## Fe3Nb2O8 (01-12) (space group R-3m), from the bulk band edges
ML-r2SCAN results
valence band maximum below the vacuum level: 5.0 eV